Machine-learning estimates, not calculations

P21/c MoO2(10-1) on P3121 GeO2(10-10) was studied in ML-estimated r2SCAN+rVV10 (remark: this method failed a lab check: work of separation), where its separation work equals 3.1 J/m2.
CoGe (001) on top of SnF3 (110) was studied in ML-estimated r2SCAN+rVV10 (remark: this method failed a lab check: work of separation), where its separation work equals 1.27 J/m2.
PrB6 (111) on top of Zr3AlN (001) was studied in ML-estimated r2SCAN+rVV10, where its separation work equals 2.51 J/m2.
Within ML-estimated r2SCAN+rVV10, Cmcm ZrGe2(010) on R-3m SrUO4(01-12) (remark: this method failed a lab check: work of separation) is found to have a separation work of 2.23 J/m2.
Within ML-estimated r2SCAN+rVV10, NbB (111) on top of Pt (100) is found to have a separation work of 5.6 J/m2.
AgGaTe2 (101) on top of KHgF3 (110) was studied in ML-estimated r2SCAN+rVV10, where its separation work equals 1.09 J/m2.
Within ML-estimated r2SCAN+rVV10, RhSi (100) on top of ZnF2 (101) (remark: this method failed a lab check: work of separation) is found to have a separation work of 0.65 J/m2.
Co2AlSi2 (0001) on top of YSi (010) was studied in ML-estimated r2SCAN+rVV10, where its separation work equals 2.25 J/m2.
Cu3Al (100) on top of V (100) was studied in ML-estimated r2SCAN+rVV10, where its separation work equals 3.26 J/m2.
Pm-3m SrHg(111) on P63/mmc LiNbO2(0001) was studied in ML-estimated r2SCAN+rVV10 (remark: this method failed a lab check: work of separation), where its separation work equals 1.21 J/m2.
ZrMo2 (100) on top of bcc W (110) was studied in ML-estimated r2SCAN+rVV10, where its separation work equals 5.18 J/m2.
Cmc21 BaZnF4(010) on P63/mmc SrCuAs(10-10) was studied in ML-estimated r2SCAN+rVV10, where its separation work equals 0.43 J/m2.
Bi (01-12) on top of TiO2 (101) (P42/mnm) was studied in ML-estimated r2SCAN+rVV10 (remark: this method failed a lab check: work of separation), where its separation work equals 0.34 J/m2.
Pm-3m ZrRh3(110) on P4/mmm CuAu(110) was studied in ML-estimated r2SCAN+rVV10, where its separation work equals 3.41 J/m2.
Within ML-estimated r2SCAN+rVV10, Ta2B (001) on top of ZnP2 (001) (remark: this method failed a lab check: work of separation) is found to have a separation work of 2.33 J/m2.
TaN (10-11) (P-6m2) on top of Ta2C (10-10) was studied in ML-estimated r2SCAN+rVV10, where its separation work equals 4.78 J/m2.